{"formula": "Ca5Ge3O11", "sg": "P-1", "case": "Li_Ca, under the most favorable growth conditions for the defect", "xc": "ML-r2SCAN with HSE06 band edges", "remark": "further charges may be stable", "formation energy in the -1 charge state with the Fermi level at the valence band maximum [eV]": 3.15}